According to ML-r2SCAN, a F12Li3Mg4Na(110) slab (space group Im-3, cubic) has an IP of 8.61 eV.

At the ML-r2SCAN+rVV10 with HSE06 band edges level, t-HfO2(001) on top of SrPo(100) shows a valence band offset E_v(HfO2) − E_v(SrPo) of -4.42 eV.

According to an ML model of the study of adsorption in HSE06 (starting from r2SCAN's structures), a N4Si2Ti(001) slab (space group P4_122, tetragonal) has a sulfur adsorption energy calculated with the HSE06 hybrid functional of -0.52 eV.

At the ML-r2SCAN level, AgBaSn (space group Imm2, orthorhombic) shows a modulus of rigidity of 23.8 GPa.

At the ML model of a learned potential level, non-crystalline SiGaTiON (18.3 at.% Si, 17.9 at.% Ga, 1.1 at.% Ti, 57.1 at.% O and 5.6 at.% N) shows a mass density (ρ) of 3.15 g/cc.

According to ML-r2SCAN with HSE06 band edges, cobalt at the niobium position (CoNb) in BaNb2O6 (space group Pbam, orthorhombic) (optimal growth conditions for forming the defect) (remark: further charges may be stable) has a midgap formation energy of 1.18 eV.

According to ML-r2SCAN, MnRh5Ga4 (space group P4/mmm) has an E_form of -0.72 eV per atom.

At the ML-r2SCAN+rVV10 level, InS3YZn (space group Cmcm, orthorhombic) shows a bulk modulus K of 35.5 GPa.

At the ML-r2SCAN level, Al2BeN4Sn (space group Pc, monoclinic) shows a modulus of rigidity of 117 GPa.

According to an ML model of a dielectric-dependent hybrid + SOC, the interface of BaTiO3 with NaSbO3 on SrTiO3(001) (remark: this method failed a lab check) has a conduction band offset E_c(NaSbO3) − E_c(BaTiO3) of -1.00 eV.

At the ML-r2SCAN level, Sr6Al3GaCu8Sn2Te4 (space group P3m1) shows an E_form of -0.70 eV per atom.

According to ML-r2SCAN with HSE06 band edges, Br on O's site in YVO4 (space group I41/a) (in the growth that favours it most) (remark: further charges may be stable) has a midgap formation energy of 1.45 eV.

According to ML-r2SCAN+U, an O6Sb2U(130) slab (space group C2/m, monoclinic) has an E_surf of 0.41 J/m2.

At the ML-r2SCAN level, the (110) surface of LiNiO2 (space group C2/c) shows an IP of 4.59 eV.

At the ML-r2SCAN+U level, Ag2Ca3CuMn3O11 (space group P-1, triclinic) shows an estimated electronic band gap of 0.70 eV.

According to ML-r2SCAN+rVV10, SrO2(001) with a TaB(010) overlayer (remark: this method failed a lab check) has an ideal work of separation of 6.40 J/m2.

At the ML-r2SCAN+rVV10 level, BiBr2CY (space group P3m1, trigonal) shows an average electron effective mass of 0.40 m_e.

At the ML-r2SCAN level, Ca5Ge2Sn2Zn4 (space group P2_1/c, monoclinic) shows a bulk modulus K of 49.8 GPa.

At the ML-r2SCAN level, an AlKMo2O8(01-1) slab (space group P-1, triclinic) (from the bulk band edges) shows an IP of 7.84 eV.

At the ML-r2SCAN+rVV10 with HSE06 band edges level, Co(0001) on MgO(110) (rock salt structure) shows an electron injection barrier of 3.01 eV.

According to ML-r2SCAN+rVV10, an AuO2Tl(001) slab (space group P4_2/mmc, tetragonal) has an E_surf of 0.57 J/m2.

At the ML model of a learned potential level, non-crystalline silicon strontium aluminum oxide (Si0.41Sr0.35Al0.24O1.53) shows a mass density (ρ) of 3.27 g/cc.

At the ML-r2SCAN level, Ba2FeN4Sc (space group Pmc2_1, orthorhombic) shows an E_form of -0.92 eV per atom.

At the ML-r2SCAN+rVV10 level, Sb(0001) on Bi2O3(−101) (bismite structure) (remark: this method failed a lab check) shows an ideal work of separation of 0.29 J/m2.

At the ML-PBEsol level, Gd3GaO (space group Pm-3m) shows an electron-phonon resistivity at 300 K of 50 uOhm cm.

At the ML-r2SCAN with HSE06 band edges level, iodine at the oxygen position (IO) in O2Te (space group P2_12_12_1, orthorhombic) (remark: further charges may be stable) shows an acceptor ionization energy (0/-1) of 2.90 eV.

According to ML-r2SCAN, Ga2Ru3Y (space group P6/mmm, hexagonal) has an intraband plasma frequency of 4.77 eV.

At the ML-HSE06 level, IrAlO3 (space group P6322) shows an estimated electronic band gap of 3.77 eV.

According to ML-HSE06, AlBr3La3 (space group I4_132, cubic) has an estimated electronic band gap of 0.00 eV.

According to ML-PBEsol, the (100) surface of Cu4S3(S2) (space group P-4m2) has an electron work function of 5.52 eV.

According to ML-r2SCAN, a Cu2LaPd(130) slab (space group Cmcm, orthorhombic) has an electron work function of 3.27 eV.

According to ML-r2SCAN, BaNp3CuSnS16 (space group P21) has an average electron effective mass of 14.6 m_e.